# Learned estimates of DFT results for known or invented materials (not calculations)

Calculations on crystalline RuW on amorphous HfO2 with 2 O/nm² between them with ML-r2SCAN (remark: a learned potential made the glass) yield an unrelaxed W_sep of 2.72 J/m^2. Calculations on CoNi on amorphous SiO2 with ML-r2SCAN (remark: a learned potential made the glass) yield an unrelaxed W_sep of 0.83 J/m^2.